Machine-learning estimates, not calculations

Q: What does ML-r2SCAN meta-GGA give for Si-vacancy-assisted migration of Si-site Bi in 4H-SiC (q = 0)?
A: The migration barrier is 5.28 eV.